orthorhombic ScAlN2(010) [wurtzite (10-10)] grown on tetragonal CuInSe2(110) | ML-r2SCAN+rVV10 with HSE06 band edges | valence offset (film less substrate) -1.08 eV
cubic NaBr(100) grown on rhombohedral Bi2Te2Se(0001) | ML-r2SCAN+rVV10 with HSE06 band edges | valence offset (film less substrate) -1.56 eV
trigonal SnSe2(0001) grown on cubic ThO2(111) | ML-r2SCAN+rVV10 with HSE06 band edges | valence offset (film less substrate) 0.31 eV
R-3m Bi2Se3(0001) on P63/mmc WSe2(0001) | ML-r2SCAN+rVV10 with HSE06 band edges | valence offset (film less substrate) -0.68 eV
monoclinic Al2O3(100) grown on rhombohedral NaInSe2(10-14) | ML-r2SCAN+rVV10 with HSE06 band edges | valence offset (film less substrate) -2.26 eV
tetragonal Cu2WS4(001) grown on orthorhombic GdScO3(100) | ML-r2SCAN+rVV10 with HSE06 band edges (remark: 4f levels left out) | valence offset (film less substrate) 0.35 eV
cubic Li3Sb(110) grown on monoclinic HfZrO4(102) [ferroelectric hafnia (210)] | ML-r2SCAN+rVV10 with HSE06 band edges | valence offset (film less substrate) 4.34 eV
rhombohedral NaScO2(10-14) grown on tetragonal Bi2O2Te(103) | ML-r2SCAN+rVV10 with HSE06 band edges | valence offset (film less substrate) -2.21 eV
cubic MgTe2(110) grown on orthorhombic In4Te3(010) | ML-r2SCAN+rVV10 with HSE06 band edges | valence offset (film less substrate) -0.82 eV
trigonal Nd2O2S(01-11) grown on tetragonal CuGaS2(110) | ML-r2SCAN+rVV10 with HSE06 band edges (remark: 4f levels left out) | valence offset (film less substrate) -1.11 eV
cubic LiH(100) grown on cubic NaBr(100), fit 2 | ML-r2SCAN+rVV10 with HSE06 band edges | valence offset (film less substrate) 1.70 eV
tetragonal MnF2(100) grown on orthorhombic Ag3PS4(100), fit 2 | ML-r2SCAN+rVV10 with HSE06 band edges | valence offset (film less substrate) -0.87 eV
P-3m1 Pr2O2Se(0001) on Fm-3m SrF2(110) | ML-r2SCAN+rVV10 with HSE06 band edges (remark: 4f levels left out) | valence offset (film less substrate) 5.11 eV
cubic GaP(110) grown on tetragonal MgF2(110), fit 4 | ML-r2SCAN+rVV10 with HSE06 band edges | valence offset (film less substrate) 5.94 eV
orthorhombic GeSe(001) grown on rhombohedral LaSb5O12(10-14) | ML-r2SCAN+rVV10 with HSE06 band edges | valence offset (film less substrate) 2.97 eV
monoclinic MgV2O6(001) grown on trigonal SrGeTeO6(0001) | ML-r2SCAN+rVV10 with HSE06 band edges | valence offset (film less substrate) -0.60 eV
InSe(0001) (P-6m2) grown on cubic Cu3NbSe4(100) | ML-r2SCAN+rVV10 with HSE06 band edges | valence offset (film less substrate) -0.49 eV
SiC(110) (F-43m) grown on rhombohedral BaNiF6(11-20) | ML-r2SCAN+rVV10 with HSE06 band edges | valence offset (film less substrate) 2.68 eV
rhombohedral MgTiO3(01-12) grown on rhombohedral GaF3(0001) | ML-r2SCAN+rVV10 with HSE06 band edges | valence offset (film less substrate) 2.55 eV
4H SiC(11-20) grown on orthorhombic RuP2(010) | ML-r2SCAN+rVV10 with HSE06 band edges | valence offset (film less substrate) -0.53 eV
orthorhombic Bi2TeO6(010) grown on cubic ErNiSb(110) | ML-r2SCAN+rVV10 with HSE06 band edges (remark: 4f levels left out) | valence offset (film less substrate) -2.46 eV
Fm-3m Li2Se(111) on Fm-3m CaTe(100) | ML-r2SCAN+rVV10 with HSE06 band edges | valence offset (film less substrate) -0.93 eV
monoclinic Y2SiO5(10-1) grown on tetragonal Na2HgO2(001) | ML-r2SCAN+rVV10 with HSE06 band edges | valence offset (film less substrate) -1.17 eV
hexagonal BaAgSb(10-10) grown on orthorhombic Au2O3(110) | ML-r2SCAN+rVV10 with HSE06 band edges | valence offset (film less substrate) 1.55 eV